BL VPd₂Te₂
functional: ML-r²SCAN+rVV10
remark: this method failed a lab check
ideal work of separation: 0.425 J/m2

BL LuI₃
functional: ML-r²SCAN+rVV10
remark: this method failed a lab check
ideal work of separation: 0.185 J/m2

BL LaF₄
functional: ML-r²SCAN+rVV10
remark: this method failed a lab check
ideal work of separation: 0.366 J/m2

bilayer Ag2BrF(H2O)
functional: ML-r²SCAN+rVV10
remark: this method failed a lab check
ideal work of separation: 0.571 J/m2

BL NiGaTe₃
functional: ML-r²SCAN+rVV10
remark: this method failed a lab check
ideal work of separation: 0.348 J/m2

bilayer TiVSe4
functional: ML-r²SCAN+rVV10
remark: this method failed a lab check
ideal work of separation: 0.349 J/m2

bilayer YI3
functional: ML-r²SCAN+rVV10
remark: this method failed a lab check
ideal work of separation: 0.171 J/m2

BL Bi₄Te₃S₃
functional: ML-r²SCAN+rVV10
remark: this method failed a lab check
ideal work of separation: 0.283 J/m2

BL CrPSe₃
functional: ML-r²SCAN+rVV10
remark: this method failed a lab check
ideal work of separation: 0.287 J/m2

BL CoPSe₃
functional: ML-r²SCAN+rVV10
remark: this method failed a lab check
ideal work of separation: 0.296 J/m2

BL AcOBr
functional: ML-r²SCAN+rVV10
remark: this method failed a lab check
ideal work of separation: 0.345 J/m2

bilayer HgGa2Se4
functional: ML-r²SCAN+rVV10
remark: this method failed a lab check
ideal work of separation: 0.293 J/m2

bilayer GaTe
functional: ML-r²SCAN+rVV10
remark: this method failed a lab check
ideal work of separation: 0.232 J/m2

BL SrI₂
functional: ML-r²SCAN+rVV10
remark: this method failed a lab check
ideal work of separation: 0.180 J/m2

BL Ti₅As₂S₄
functional: ML-r²SCAN+rVV10
remark: this method failed a lab check
ideal work of separation: 0.396 J/m2

BL Ti₅P₂Se₄
functional: ML-r²SCAN+rVV10
remark: this method failed a lab check
ideal work of separation: 0.389 J/m2

bilayer Mn2SbTe2
functional: ML-r²SCAN+rVV10
remark: this method failed a lab check
ideal work of separation: 0.441 J/m2

BL Ta₂NbSe₆
functional: ML-r²SCAN+rVV10
remark: this method failed a lab check
ideal work of separation: 0.360 J/m2

BL V₃Se₄
functional: ML-r²SCAN+rVV10
remark: this method failed a lab check
ideal work of separation: 0.352 J/m2

BL MgAc₂Te₄
functional: ML-r²SCAN+rVV10
remark: this method failed a lab check
ideal work of separation: 0.293 J/m2

BL NbRuTe₄
functional: ML-r²SCAN+rVV10
remark: this method failed a lab check
ideal work of separation: 0.372 J/m2

BL Ac₂Te₃
functional: ML-r²SCAN+rVV10
remark: this method failed a lab check
ideal work of separation: 0.271 J/m2

bilayer TiOCl
functional: ML-r²SCAN+rVV10
remark: this method failed a lab check
ideal work of separation: 0.223 J/m2

BL CuCl(SeH)
functional: ML-r²SCAN+rVV10
remark: this method failed a lab check
ideal work of separation: 0.296 J/m2

BL MnBS₄
functional: ML-r²SCAN+rVV10
remark: this method failed a lab check
ideal work of separation: 0.313 J/m2

BL CdBr₂
functional: ML-r²SCAN+rVV10
remark: this method failed a lab check
ideal work of separation: 0.185 J/m2

BL CuS₂Cl
functional: ML-r²SCAN+rVV10
remark: this method failed a lab check
ideal work of separation: 0.273 J/m2

bilayer TiTaS4
functional: ML-r²SCAN+rVV10
remark: this method failed a lab check
ideal work of separation: 0.339 J/m2

BL Zr₅As₂Se₄
functional: ML-r²SCAN+rVV10
remark: this method failed a lab check
ideal work of separation: 0.382 J/m2

BL YTe₃
functional: ML-r²SCAN+rVV10
remark: this method failed a lab check
ideal work of separation: 0.380 J/m2

BL IrNiSe₄
functional: ML-r²SCAN+rVV10
remark: this method failed a lab check
ideal work of separation: 0.622 J/m2

bilayer CoTe2
functional: ML-r²SCAN+rVV10
remark: this method failed a lab check
ideal work of separation: 0.786 J/m2